Surrogate-model predictions

1. I-42d CuBS2(101) on C2/m In2Si2O7(110): surrogate r2SCAN+rVV10 work of separation per unit area 1.1 J m⁻²
2. η′-Cu6Sn5 (001) on a tetragonal Ba4Sb2O (001) substrate: surrogate r2SCAN+rVV10 (remark: this method failed a lab check: work of separation) work of separation per unit area 1.2 J m⁻²
3. CsCl-type NdCd (110) on a hexagonal TaSi2 (10-10) substrate: surrogate r2SCAN+rVV10 work of separation per unit area 2.8 J m⁻²
4. CaCu5-type ThIr5 (11-21) on a hexagonal Na3Sb (0001) substrate: surrogate r2SCAN+rVV10 (remark: this method failed a lab check: work of separation) work of separation per unit area 1.7 J m⁻²
5. cubic ZrB12 (110) on a cubic Dy2O3 (110) substrate: surrogate r2SCAN+rVV10 (remark: this method failed a lab check: work of separation) work of separation per unit area 2.7 J m⁻²
6. hexagonal Mg (0001) on a C15 LuIr2 (110) substrate: surrogate r2SCAN+rVV10 work of separation per unit area 3.2 J m⁻²
7. cubic Mo3Ga (110) on a cubic KCl (110) substrate: surrogate r2SCAN+rVV10 (remark: this method failed a lab check: work of separation) work of separation per unit area 0.8 J m⁻²
8. cubic CdTe (110) on a SiC (110) [F-43m] substrate: surrogate r2SCAN+rVV10 work of separation per unit area 1 J m⁻²
9. tetragonal ZrS (001) on a SiC (100) [F-43m] substrate: surrogate r2SCAN+rVV10 (remark: this method failed a lab check: work of separation) work of separation per unit area 2.3 J m⁻²
10. fcc Cu (110) on a tetragonal Sn (100) substrate: surrogate r2SCAN+rVV10 work of separation per unit area 2.3 J m⁻²
11. Fm-3m SnF3(100) on I4/mmm Sr2ZnN2(001): surrogate r2SCAN+rVV10 work of separation per unit area 0.8 J m⁻²
12. Pm-3m ZrIr3(111) on R-3m PdCoO2(0001): surrogate r2SCAN+rVV10 work of separation per unit area 5.4 J m⁻²
13. tetragonal BaNb4O6 (001) on a cubic CdSe (100) substrate: surrogate r2SCAN+rVV10 (remark: this method failed a lab check: work of separation) work of separation per unit area 1.2 J m⁻²
14. bcc W (100) on a tetragonal Ni2B (211) substrate: surrogate r2SCAN+rVV10 work of separation per unit area 5.7 J m⁻²
15. chalcopyrite CuInTe2 (110) on a rhombohedral KYS2 (10-14) substrate: surrogate r2SCAN+rVV10 work of separation per unit area 0.4 J m⁻²
16. monoclinic Nb2Se (100) on a cubic Yb (111) substrate: surrogate r2SCAN+rVV10 work of separation per unit area 1.8 J m⁻²
17. Hf (0001) bonded to corundum-structured Al2O3 (01−12): surrogate r2SCAN+rVV10 (remark: this method failed a lab check: a work of adhesion's change between two substrates) interface separation energy 2.3 J m⁻²
18. Im-3m V(110) on Fm-3m TiC(100): surrogate r2SCAN+rVV10 work of separation per unit area 4.4 J m⁻²
19. Pm-3m ZrRu(110) on P63/m PrBr3(10-10): surrogate r2SCAN+rVV10 (remark: this method failed a lab check: work of separation) work of separation per unit area 0.8 J m⁻²
20. I-42d CuBSe2(101) on Pnma GdScO3(100): surrogate r2SCAN+rVV10 work of separation per unit area 1.2 J m⁻²
21. TiSi2 (021) [Cmcm] on a cubic V3Sb (110) substrate: surrogate r2SCAN+rVV10 work of separation per unit area 5 J m⁻²
22. cubic RbGeI3 (100) on a cubic LiBr (100) substrate: surrogate r2SCAN+rVV10 work of separation per unit area 0.2 J m⁻²
23. B2 YAg (110) on a tetragonal WO3 (001) substrate: surrogate r2SCAN+rVV10 (remark: this method failed a lab check: work of separation) work of separation per unit area 2.6 J m⁻²
24. cementite-type Cr3C (001) on a tetragonal CuGaS2 (103) substrate: surrogate r2SCAN+rVV10 (remark: this method failed a lab check: work of separation) work of separation per unit area 3.4 J m⁻²